Calculated results with some random noise added

When Ag<sub>i</sub> migration in β-Ga<sub>2</sub>O<sub>3</sub> (charge state +1) is calculated with approximate HSE06, the migration barrier height along [0 1 0] is 0.32 eV.
We ran approximate HSE06 on the Ti-O pair (Ti<sub>Hf</sub>–O<sub>i</sub>) in monoclinic HfO<sub>2</sub> (space group P2<sub>1</sub>/c) and found that its (2+/+) defect level below the bottom of the conduction band is 4.82 eV.
When C on O's site next to Sc on Zr's site in monoclinic ZrO2 (space group P21/c) is calculated with approximate HSE06, the binding energy for C<sub>O</sub><sup>2-</sup> + Sc<sub>Zr</sub><sup>-</sup> -> (C<sub>O</sub>–Sc<sub>Zr</sub>)<sup>3-</sup> (positive means attraction) is -0.58 eV.
When the N-vacancy pair (N<sub>Si</sub>–V<sub>Si</sub>) in diamond cubic Si (space group Fd-3m) is calculated with approximate HSE06, the binding energy for N<sub>Si</sub><sup>0</sup> + V<sub>Si</sub><sup>-</sup> -> (N<sub>Si</sub>–V<sub>Si</sub>)<sup>-</sup> (positive means attraction) is 2.68 eV.
We ran approximate HSE06 on the Hf-Li pair (Hf<sub>Si</sub>–Li<sub>i</sub>) in α-quartz SiO<sub>2</sub> and found that its binding energy for E<sub>F</sub> at the VBM (positive means attraction) is 0.1 eV.
We ran approximate HSE06 on the Ga-Mg pair (Ga<sub>Al</sub>–Mg<sub>Al</sub>) in theta-Al<sub>2</sub>O<sub>3</sub> (space group C2/m) and found that its binding energy for Ga<sub>Al</sub><sup>0</sup> + Mg<sub>Al</sub><sup>0</sup> -> (Ga<sub>Al</sub>–Mg<sub>Al</sub>)<sup>0</sup> (positive means attraction) is 0.04 eV.
When the B-F pair (B<sub>Si</sub>–F<sub>i</sub>) in 4H-SiC is calculated with approximate HSE06 (remark: B_Si–F_i can rearrange into a lower defect), the binding energy for neutral pair from neutral constituents (positive means attraction) is 2.57 eV.
When the C-In pair (C<sub>Ga</sub>–In<sub>Ga</sub>) in α-GaN is calculated with approximate HSE06, the binding energy for neutral pair from neutral constituents (positive means attraction) is 0.78 eV.